A fitted model's guesses:

| Formula | Space group | System | Theory | Remark | Result |
|---|---|---|---|---|---|
| amorphous Ta57Pb26Al17 oxide | - | - | ML-r2SCAN+rVV10 | a learned potential made the glass | mass density (ρ) 7.31 g cm⁻³ |
| tetragonal CdGeAs$_{2}$(110)/rhombohedral MgTiO$_{3}$(10$\bar{1}$4) junction | - | - | ML-r2SCAN+rVV10 with HSE06 band edges | - | VBO (film relative to the substrate) 3.74 eV |
| hexagonal AlN(10$\bar{1}$0) deposited on tetragonal TaO$_{2}$(100) | - | - | ML-r2SCAN+rVV10 | this method failed a lab check | ideal work of separation 2.08 J m-2 |
| scandium arsenate | I4$_{1}$/amd | - | ML-DFT-r2SCAN | - | isotropic average of the lattice thermal conductivity tensor at 300 K without isotopic disorder (phonon Boltzmann equation, r2SCAN meta-GGA) 9.6 W m⁻¹ K⁻¹ |
| amorphous Ge20Te52Se28 | - | - | ML-r2SCAN with HSE06's shift | a learned potential made the glass; this method failed a lab check | predicted E$_{Tauc}$ 0.87 eV |
| Ti-Mn-Rh compound TiMn$_{2}$Rh | P4mm | - | ML-DFT-HSE06 | - | predicted energy band gap 0.00 eV |
| P63mc ZnO(10-10) on Cmcm Sr3Sn2O7(100) | - | - | ML-r2SCAN+rVV10 | this method failed a lab check | ideal work of separation 1.64 J m-2 |
| La$_{6}$Li$_{2}$LuO$_{16}$Y$_{3}$ | C2/c | - | ML-DFT-r2SCAN | - | m$_{e}$* 1.44 m₀ |
| Ru(0001) on a TiSi-ended Ti$_{5}$Si$_{3}$(0001) (Mn5Si3 structure) substrate | - | - | ML-r2SCAN+rVV10 | this method failed a lab check | ideal work of separation 4.69 J m-2 |
| La$_{2}$PtCoO$_{6}$ (lanthanum platinum cobalt oxide) | P$\bar{3}$1c | - | ML-r2SCAN+U and HSE06 | - | static relative permittivity 19.8 |
| Sr3Hf2S13 | C2 | - | ML-DFT-r2SCAN | - | bulk modulus B$_{0}$ 34.4 GPa |
| Zn$_{3}$MoO$_{6}$ (zinc molybdenum oxide) | Pnma | - | ML-DFT-r2SCAN | - | m$_{e}$* 1.88 m₀ |
| Sr-La-Ga compound SrLa$_{2}$Ga$_{6}$ | P6/mmm | - | ML-DFT-r2SCAN | - | bulk modulus B$_{0}$ 64 GPa |
| Ba2ZnNiO5 | P-62m | at 300 K | ML-r2SCAN+U | - | lattice thermal conductivity without isotope scattering 4.7 W m⁻¹ K⁻¹ |
| VNi2 on c-BN(110) | - | - | ML-r2SCAN with HSE06 band edges | this method failed a lab check | φ$_{Bn}$ 3.10 eV |
| a-Te–Y–O (20.1 at.% Te, 15.8 at.% Y and 64 at.% O) | - | - | ML-r2SCAN+rVV10 | a learned potential made the glass | Young's modulus 58 GPa |